ML-r2SCAN meta-GGA gives Cs$_{4}$Hf$_{5}$O$_{12}$ (space group P$\bar{3}$m1, trigonal) (remark: without LO-TO splitting) a highest optical phonon frequency at Γ of 814 1/cm.
ML-r2SCAN+U predicts that Al$_{2}$BGaO$_{6}$ (space group Pna2$_{1}$, orthorhombic) (remark: without LO-TO splitting) has a highest optical phonon frequency at Γ of 1116 1/cm.
ML-r2SCAN+rVV10 gives CsLaS2 (space group R-3m) (remark: without LO-TO splitting) a highest optical phonon frequency at Γ of 252 1/cm.
ML-PBE0 predicts that MgBeAl3BO8 (space group Pmm2) (remark: without LO-TO splitting) has a highest optical phonon frequency at Γ of 1075 1/cm.